ML estimates for possibly hypothetical materials.

C6H10CuN8Te6 (space group P-1)
functional: ML-r2SCAN+rVV10 shifted to the HSE06 gap
direct optical absorption onset E_onset at 10 μm⁻¹: 1.89 eV